| compound | theory | remark | ideal work of separation [J m-2] |
|---|---|---|---|
| YGe (010) deposited on La3TaO7 (001) | ML-r2SCAN+rVV10 | this method failed a lab check | 1.52 |